Within ML-r2SCAN meta-GGA, Tm3V9Si4N8 [P63/mmc, #194] is found to have a r2SCAN plasma frequency of 1.69 eV. FeCrGeSe4 [P4122] was studied in ML-r2SCAN meta-GGA, where its plasma frequency equals 1.09 eV. Within ML-r2SCAN meta-GGA, BeCu2Zn [P-31m, #162] is found to have a plasma frequency of 8.44 eV. Mg2Ag3Zn3 [Immm] was studied in ML-r2SCAN meta-GGA, where its plasma frequency equals 7.78 eV. Ca2Y3Ti3Zn2Pt30 [P4/mmm, #123] was studied in ML-r2SCAN meta-GGA, where its plasma frequency equals 3.63 eV. CrCu3BiP4 [Pm, #6] was studied in ML-r2SCAN meta-GGA, where its plasma frequency equals 3.38 eV. Within ML-r2SCAN meta-GGA, Y5CuGa4 [P4/mmm, #123] is found to have a plasma frequency of 3.25 eV. ordered SrAgSb0.5P0.5 [P-6m2, #187] was studied in ML-r2SCAN+rVV10, where its plasma frequency equals 0.65 eV. Within ML-r2SCAN meta-GGA, CrIrGa [Cm, #8] is found to have a plasma frequency of 2.50 eV. La6Mg4Cu7Ge6 [I41/amd, #141] was studied in ML-r2SCAN meta-GGA, where its plasma frequency equals 1.82 eV. NaBi2ScSe4 [P2/m, #10] was studied in ML-r2SCAN+rVV10, where its plasma frequency equals 3.28 eV. Within ML-r2SCAN+rVV10, La6Ge3SeS2 [C2/m, #12] is found to have a plasma frequency of 1.37 eV.